Surrogate-model predictions for known or invented materials.

formula, symmetry, case, theory, work function [eV]
Ag3SiO4, "I-42m, #121", (001)-oriented surface, ML-r2SCAN+rVV10, 5.9
Y4CuAs3, "Cmcm, #63", (131)-oriented surface, ML-r2SCAN+rVV10, 3.5
Cu2Au5In, I4/mmm, (107) surface, ML-DFT (r2SCAN), 4.8
Ba7Al10, "R-3m, #166", (10-119)-oriented surface, ML-DFT (r2SCAN), 2.3